According to ML-DFT-r2SCAN, monoclinic Ag30 Fe3 Pd2 S12 Se8 (C2) has a plasma frequency of 0.62 eV.